CaAl2P2PbSe10 (Cmc21)
functional: ML-r2SCAN+rVV10
mean electron mass: 1.38 electron masses